Machine-learning estimates, not calculations

monoclinic HfO2 (space group P21/c), P on Hf's site next to W on Hf's site; estimated HSE06; pair binding energy for a Fermi level at the conduction band's bottom -0.39 eV